At the ML model of a dielectric-dependent hybrid+SOC level, the Bi0.5La0.5ScO3/LaY0.75Al0.25O3 heterojunction on Sr0.5Pb0.5HfO3(001) (remark: this method failed a lab check) shows a conduction-band offset (LaAl0.25Y0.75O3 minus La0.5Bi0.5ScO3) of 2.21 eV.

At the ML model of a dielectric-dependent hybrid+SOC level, the β-Ga2O3/β-Ga0.5Al1.5O3 heterojunction on β-Al2O3(010) (remark: this method failed a lab check) shows a conduction-band offset (β-Al1.5Ga0.5O3 minus β-Ga2O3) of 1.63 eV.

According to an ML model of a dielectric-dependent hybrid+SOC, the β-Al0.5In0.25Ga1.25O3/β-In0.5Al0.5GaO3 heterojunction on β-Al0.75Ga1.25O3(010) (remark: this method failed a lab check) has a conduction-band offset (β-Al0.5In0.5GaO3 minus β-Al0.5In0.25Ga1.25O3) of -0.37 eV.

According to an ML model of a dielectric-dependent hybrid+SOC, the AgNbO3/KNb0.75Ta0.25O3 heterojunction on SrZr0.25Hf0.75O3(001) (remark: this method failed a lab check) has a conduction-band offset (KTa0.25Nb0.75O3 minus AgNbO3) of 0.09 eV.

According to an ML model of a dielectric-dependent hybrid+SOC, the Bi0.5Y0.5ScO3/BaZrO3 heterojunction on CaHfO3(001) (remark: this method failed a lab check) has a conduction-band offset (BaZrO3 minus Y0.5Bi0.5ScO3) of -0.27 eV.

According to an ML model of a dielectric-dependent hybrid+SOC, the β-Ga0.5Al1.5O3/β-Ga2O3 heterojunction on β-Ga2O3(010) (remark: this method failed a lab check) has a conduction-band offset (β-Ga2O3 minus β-Al1.5Ga0.5O3) of -1.45 eV.

At the ML model of a dielectric-dependent hybrid+SOC level, the BiLuO3/BaTiO3 heterojunction on La0.5Bi0.5In0.5Y0.5O3(001) (remark: this method failed a lab check) shows a conduction-band offset (BaTiO3 minus BiLuO3) of -1.24 eV.

At the ML model of a dielectric-dependent hybrid+SOC level, the LaAlO3/AgTaO3 heterojunction on Ba0.5Pb0.5Zr0.5Sn0.5O3(001) (remark: this method failed a lab check) shows a conduction-band offset (AgTaO3 minus LaAlO3) of -1.31 eV.

At the ML model of a dielectric-dependent hybrid+SOC level, the SrSn0.75Zr0.25O3/Ba0.5Ca0.5Hf0.75Ge0.25O3 heterojunction on SrTiO3(001) (remark: this method failed a lab check) shows a conduction-band offset (Ba0.5Ca0.5Hf0.75Ge0.25O3 minus SrZr0.25Sn0.75O3) of 0.78 eV.

According to an ML model of a dielectric-dependent hybrid+SOC, the PbTiO3/SrHf0.25Zr0.75O3 heterojunction on LSAT(001) (remark: this method failed a lab check) has a conduction-band offset (SrZr0.75Hf0.25O3 minus PbTiO3) of 2.07 eV.

At the ML model of a dielectric-dependent hybrid+SOC level, the PbSnO3/LaY0.75Al0.25O3 heterojunction on LaAl0.75Lu0.25O3(001) (remark: this method failed a lab check) shows a conduction-band offset (LaAl0.25Y0.75O3 minus PbSnO3) of 3.05 eV.

At the ML model of a dielectric-dependent hybrid+SOC level, SrGeO3/PbZrO3 on KNbO3(001) (remark: this method failed a lab check) shows a conduction-band offset (PbZrO3 minus SrGeO3) of 1.77 eV.

At the ML model of a dielectric-dependent hybrid+SOC level, the NaSb0.5Nb0.5O3/YLu0.5Sc0.5O3 heterojunction on PrLuO3(001) (remark: this method failed a lab check) shows a conduction-band offset (YSc0.5Lu0.5O3 minus NaNb0.5Sb0.5O3) of 3.00 eV.

According to an ML model of a dielectric-dependent hybrid+SOC, NaTaO3/KTaO3 on LaScO3(001) (remark: this method failed a lab check) has a conduction-band offset (KTaO3 minus NaTaO3) of -0.27 eV.

At the ML model of a dielectric-dependent hybrid+SOC level, the β-Ga1.25Al0.75O3/β-Ga0.5Al1.5O3 heterojunction on β-Ga2O3(010) (remark: this method failed a lab check) shows a conduction-band offset (β-Al1.5Ga0.5O3 minus β-Al0.75Ga1.25O3) of 0.69 eV.

According to an ML model of a dielectric-dependent hybrid+SOC, the LaLu0.5Sc0.5O3/PbTi0.25Hf0.75O3 heterojunction on SrTiO3(001) (remark: this method failed a lab check) has a conduction-band offset (PbHf0.75Ti0.25O3 minus LaSc0.5Lu0.5O3) of -2.75 eV.